Calculated results with some random noise added

Within approximate HSE06 hybrid DFT, the N_O-Mg_Hf complex in monoclinic hafnium oxide (P21/c) is found to have a trap level E_t − E_v (0/+) of 2.12 eV.
B on C's site next to P on Si's site in 4H-SiC (P63mc) was studied in approximate HSE06 hybrid DFT, where its trap depth E_c − E_t (0/+) equals 3.18 eV.
Within approximate HSE06 hybrid DFT, Be on B's site next to a vacancy of N in h-BN (P63/mmc) is found to have a binding energy (Be_B⁻ + V_N⁺ ⇌ (Be_B-V_N)⁰, > 0 is attractive) of 2.84 eV.
Within approximate r2SCAN meta-GGA, diffusion of interstitial argon in β-gallium oxide (neutral charge state) is found to have a [0 1 0] migration barrier of 0.19 eV.
C on Al's site next to Cl on O's site in α-Al2O3 (R-3c) was studied in approximate HSE06 hybrid DFT (remark: C_Al–Cl_O can rearrange into a lower defect), where its binding energy (C_Al⁻ + Cl_O⁺ ⇌ (C_Al-Cl_O)⁰, > 0 is attractive) equals 1.86 eV.
Within approximate HSE06 hybrid DFT, Hf on Al's site next to Mg on Al's site in wurtzite AlN (P63mc) is found to have a binding energy (Fermi energy at the conduction band edge, > 0 is attractive) of -0.09 eV.
Within approximate HSE06 hybrid DFT, the Cu_i-Sn_Si complex in α-quartz silica (P3221) is found to have a binding energy (Fermi energy at the valence band edge, > 0 is attractive) of 0.35 eV.
The W_Hf-La_Zr complex in monoclinic ordered Hf0.5Zr0.5O2 (Pc) (long-range-ordered alloy) was studied in approximate HSE06 hybrid DFT (remark: some electrons of La_Zr–W_Hf(-5) may be the host's own; La_Zr–W_Hf(-5) may not be converged; La_Zr–W_Hf(-7) may not be converged; some electrons of La_Zr–W_Hf(-7) may be the host's own; the host may rearrange around La_Zr–W_Hf(-7)), where its trap level E_t − E_v (7-/5-) equals 5.15 eV.
Within approximate HSE06 hybrid DFT, the O_N-C_Si complex in β-silicon nitride (remark: the host may rearrange around O_N(0)) is found to have a binding energy (C_Si⁰ + O_N⁰ ⇌ (C_Si-O_N)⁰, > 0 is attractive) of 2.77 eV.
Within approximate HSE06 hybrid DFT, the Ti_Hf-Si_Hf complex in tetragonal hafnium silicate (I41/amd) (remark: the host may rearrange around Si_Hf–Ti_Hf(+2); the host may rearrange around Si_Hf(+2)) is found to have a binding energy (Si_Hf²⁺ + Ti_Hf⁰ ⇌ (Si_Hf-Ti_Hf)²⁺, > 0 is attractive) of 0.07 eV.
Within approximate HSE06 hybrid DFT, the F_i-Sr_Zr complex in m-zirconia (remark: Sr_Zr–F_i(0) can rearrange into a lower defect; the host may rearrange around Sr_Zr–F_i(0); Sr_Zr–F_i can rearrange into a lower defect; the host may rearrange around Sr_Zr(0); the host may rearrange around F_i(0); F_i can rearrange into a lower defect) is found to have a binding energy (neutral pair from neutral constituents, > 0 is attractive) of 1.48 eV.
The N_i-O_N complex in wurtzite gallium nitride was studied in approximate HSE06 hybrid DFT (remark: O_N–N_i(-2) has rearranged away from the named sites), where its trap level E_t − E_v (2-/0) equals 2.75 eV.
Within approximate HSE06 hybrid DFT, Ge on La's site next to a vacancy of La in hexagonal La2O3 (P-3m1) (remark: some electrons of Ge_La–v_La(-6) may be the host's own; Ge_La–v_La(-6) may not be converged; Ge_La–v_La can rearrange into a lower defect; the host may rearrange around Ge_La–v_La(-6)) is found to have a binding energy (Fermi energy at the conduction band edge, > 0 is attractive) of -0.59 eV.
Al on Zn's site next to interstitial H in InGaZnO4 (P2/m) (an ordered alloy) was studied in approximate HSE06 hybrid DFT, where its binding energy (Al_Zn⁺ + H_i⁺ ⇌ (Al_Zn-H_i)²⁺, > 0 is attractive) equals -0.49 eV.